At the ML-r2SCAN level, amorphous La63Zr37 oxynitride with 47% N (remark: a learned potential made the glass) shows a static dielectric constant of 28.0.
At the ML-r²SCAN+D3 level, amorphous As$_{0.42}$Ga$_{0.34}$Se$_{0.15}$S$_{0.09}$ (remark: a learned potential made the glass) shows a predicted gap without tail states of 1.70 eV.
According to ML-r²SCAN+rVV10, ZrI2Cl2 (P2/c) has an electron effective mass of 3.9 m_e.
According to ML-r²SCAN with HSE06 band edges, phosphorus replacing selenium (PSe) in CuInSeS (Cc, No. 9) (remark: further charges may be stable) has a transition level above valence band (0/-1) of 0.22 eV.
At the ML-r²SCAN+rVV10 level, NbSe$_{2}$/ZrS$_{2}$ monolayer shows a unrelaxed work of separation of 0.25 J/m².
At the ML-r²SCAN on a learned potential's paths level, vacancy-mediated palladium self-diffusion in LaMg$_{2}$Pd$_{5}$ (Pmmm, No. 47) (path: the easiest) shows a migration barrier of 0.80 eV.
At the ML-r2SCAN level, LiBiI$_{4}$ (P2/m, No. 10) shows a bulk modulus of 10.1 GPa.
According to ML-HSE06, amorphous gallium-tellurium-selenium (20 at.% Ga, 69 at.% Te and 11 at.% Se) (remark: a learned potential made the glass) has a predicted gap without tail states of 1.31 eV.
At the ML-HSE06 level, MnMgP$_{2}$O$_{7}$ (001) (P-1, No. 2) (from the bulk band edges) shows an ionization potential of 7.82 eV.
At the ML model of a dielectric-dependent hybrid+SOC level, the Ba$_{0.5}$Pb$_{0.5}$Hf$_{0.25}$Ti$_{0.75}$O$_{3}$/BaSn$_{0.25}$Ti$_{0.75}$O$_{3}$ heterojunction, pseudomorphic on SrTiO$_{3}$(001) (remark: this method failed a lab check) shows an electron barrier from the first layer into the second of 0.09 eV.
At the ML-HSE06 level, NiZrO$_{3}$ (10-11) (R-3, No. 148) (from the bulk band edges) shows an ionization potential of 7.51 eV.
At the ML model of a learned potential level, amorphous Ge17S79Te4 shows a density of 2.43 g/cm³.
According to ML-HSE06+SOC, GaAs0.5625Sb0.4375/GaAs0.8125P0.1875 on Al0.5625Ga0.4375Sb(001) (remark: this method failed a lab check) has an electron barrier from the first layer into the second of -0.13 eV.
At the ML-HSE06+SOC level, the Si$_{0.875}$Sn$_{0.125}$/In$_{0.75}$Al$_{0.25}$As heterojunction, pseudomorphic on AlAs(110) (remark: this method failed a lab check) shows an electron barrier from the first layer into the second of 0.07 eV.
According to ML-r2SCAN, SrScO$_{2}$ (311) (Fd-3m, No. 227) has a surface energy of 0.64 J/m2.
At the ML-r2SCAN level, Sc6BiSb5 (C2/m) shows a shear modulus of 41.0 GPa.
At the ML model of a dielectric-dependent hybrid+SOC level, PbZr0.25Ti0.75O3/Na0.5Ag0.5TaO3 on KTaO3(001) (remark: this method failed a lab check) shows a hole barrier from the first layer into the second of 0.62 eV.
At the ML-r2SCAN level, CaPd$_{2}$ (Fd-3m, No. 227) (remark: without LO-TO splitting) shows a highest zone-center phonon of 247 cm-1.
According to ML-rev-vdW-DF2, Li$_{2}$TiS$_{3}$ (P-1, No. 2) has a predicted band gap of 0.74 eV.
According to ML-r2SCAN, LaTaNb3Ga2O11 (Amm2) has a shear modulus of 70 GPa.
At the ML-r2SCAN level, DyMgNi$_{2}$O$_{8}$ (Imm2, No. 44) shows a formation energy of -1.61 eV/atom.
According to ML-HSEsol, PuCoSb (C2) has a static dielectric constant of 29.5.
According to ML-r2SCAN, BaSr$_{2}$Zn$_{9}$ (0001) (R-3m, No. 166) has an adsorption energy of CH3 by r2SCAN of 0.47 eV.
At the ML-r²SCAN with HSE06 band edges level, a RhSi/ZnTe(110) stack (remark: this method failed a lab check) shows an electron barrier of 1.17 eV.